Surrogate-model predictions

crystal; theory; remark; interfacial work of separation [J/m^2]
cubic ZrRu(100)/trigonal MgO2H2(0001) junction; ML-estimated r²SCAN+rVV10; this method failed a lab check: work of separation; 0.91
cubic LaPt2(100)/orthorhombic Cr3C2(001) junction; ML-estimated r²SCAN+rVV10; -; 3.27
MAX-phase V2GaC(0001)/cubic V3Ge(111) junction; ML-estimated r²SCAN+rVV10; -; 4.7
P42/mnm IrO2(100) on Pm-3m ScPt(110); ML-estimated r²SCAN+rVV10; -; 4.8
trigonal SiO2(10-10)/orthorhombic CdP2(010) junction; ML-estimated r²SCAN+rVV10; -; 1.51
trigonal Ag2F(10-10)/orthorhombic RuP2(101) junction; ML-estimated r²SCAN+rVV10; this method failed a lab check: work of separation; 1.79
Li(110) on top of tugarinovite-structured MoO2(100); ML-estimated r²SCAN+rVV10; this method has passed no lab check, and failed one on pairs that react; 2.39
hexagonal NiSb(0001)/rhombohedral RbLaS2(0001) junction; ML-estimated r²SCAN+rVV10; this method failed a lab check: work of separation; 0.25
hexagonal LaGa2(10-12)/tetragonal KInTe2(110) junction; ML-estimated r²SCAN+rVV10; this method failed a lab check: work of separation; 1.23
tetragonal TiAl(110)/orthorhombic FeAl3Si2(001) junction; ML-estimated r²SCAN+rVV10; -; 2.84
hexagonal MoC(11-20)/rhombohedral Bi(01-12) junction; ML-estimated r²SCAN+rVV10; -; 1.86
MAX-phase Ti2GaN(0001)/orthorhombic ZrTe5(010) junction; ML-estimated r²SCAN+rVV10; -; 2.19
cubic Laves phase LuIr2(111)/hexagonal Ru(10-10) junction; ML-estimated r²SCAN+rVV10; -; 4.67
Pa-3 CuS2(110) on P63/mcm Hf5Ge3(10-10); ML-estimated r²SCAN+rVV10; -; 4.51
cubic NbO(100)/trigonal SrMg2N2(0001) junction; ML-estimated r²SCAN+rVV10; this method failed a lab check: work of separation; 2.01
Fm-3m KBr(100) on P43212 Y2Ge2O7(001); ML-estimated r²SCAN+rVV10; -; 0.61